Estimates for ideal, clean interfaces

formula	theory	remark	W$_{sep}$ [J/m^2]
WC (10$\bar{1}$1) [P$\bar{6}$m2]/MoO$_{2}$ (100) [P2$_{1}$/c] interface	ML-predicted r2SCAN+rVV10	-	2.78
PbTi$_{3}$O$_{7}$ (001) [P2$_{1}$/m]/GaP (111)B [F$\bar{4}$3m] interface	ML-predicted r2SCAN+rVV10	-	1.22
NbO (110) [Pm$\bar{3}$m]/NbN (100) [Fm$\bar{3}$m] interface	ML-predicted r2SCAN+rVV10	-	1.88
Ga (001) [Cmce]/KInTe$_{2}$ (100) [I4/mcm] interface	ML-predicted r2SCAN+rVV10	this method failed a lab check: work of separation	0.49
ZrSi$_{2}$ (001) [Cmcm]/Si$_{2}$N$_{2}$O (100) [Cmc2$_{1}$] interface	ML-predicted r2SCAN+rVV10	this method failed a lab check: work of separation	2.63
GaAs (100) [F$\bar{4}$3m]/TlCl (100) [Pm$\bar{3}$m] interface	ML-predicted r2SCAN+rVV10	-	0.35
Sn (101) [I4$_{1}$/amd]/Al (111) [Fm$\bar{3}$m] interface	ML-predicted r2SCAN+rVV10	-	1.22
Ru (0001) [P6$_{3}$/mmc]/Y$_{2}$BiO$_{2}$ (101) [I4/mmm] interface	ML-predicted r2SCAN+rVV10	-	1.91
Ta (110) [Im$\bar{3}$m]/PrCd (110) [Pm$\bar{3}$m] interface	ML-predicted r2SCAN+rVV10	-	2.82
Fm-3m Cu(110) on I-42d CuBSe2(101)	ML-predicted r2SCAN+rVV10	this method failed a lab check: work of separation	1.88
Fe$_{3}$O$_{4}$ (111) [Fd$\bar{3}$m]/TaB$_{2}$ (0001) [P6/mmm] interface	ML-predicted r2SCAN+rVV10	-	3.28
GeTe (100) [Fm$\bar{3}$m]/In$_{4}$Sn$_{3}$O$_{12}$ (001) [P$\bar{1}$] interface	ML-predicted r2SCAN+rVV10	-	0.98
Zr$_{2}$InN (0001) [P6$_{3}$/mmc]/MoN (11$\bar{2}$0) [P6$_{3}$mc] interface	ML-predicted r2SCAN+rVV10	-	4.51
Pd(001) on B-ended Ta2B(001) (CuAl2 structure)	ML-predicted r2SCAN+rVV10	this method has passed no lab check, and failed one on pairs that react	4.6
Fm-3m VH2(110) on Fd-3m HfMo2(110)	ML-predicted r2SCAN+rVV10	-	4.4
CuAu (101) [P4/mmm]/InVO$_{4}$ (010) [Cmcm] interface	ML-predicted r2SCAN+rVV10	this method failed a lab check: work of separation	0.88